Estimated by a model fitted to DFT

P-6m2 ZrTe(10-10)/Pnma SrRuO3(010) by ML-r2SCAN+rVV10 → work of separation 1.32 J/m²
P63/mmc Ru(10-11)/R-3 Mo3Te4(10-11) by ML-r2SCAN+rVV10 → work of separation 2.2 J/m²
P4/mmm NbIr(101)/Imm2 Cu2SnTe3(121) by ML-r2SCAN+rVV10 → work of separation 2.22 J/m²
Fd-3m TiW(111) [bcc (111)] on I4/mmm Gd2BiO2(001) by ML-r2SCAN+rVV10 → work of separation 3.13 J/m²
Ce(111)/CoSi(110) by ML-r2SCAN+rVV10 (remark: this method has passed no lab check, and failed one on pairs that react) → work of separation 3.2 J/m²
P-6m2 MoC(10-10)/Fm-3m NaBr(110) by ML-r2SCAN+rVV10 (remark: this method failed a lab check: work of separation) → work of separation 0.45 J/m²
Pmmn Ag3Sn(001)/Ibam SiSe2(100) by ML-r2SCAN+rVV10 (remark: this method failed a lab check: work of separation) → work of separation 0.25 J/m²
P42/mnm IrO2(100)/Fm-3m PbTe(111) by ML-r2SCAN+rVV10 (remark: this method failed a lab check: work of separation) → work of separation 1.22 J/m²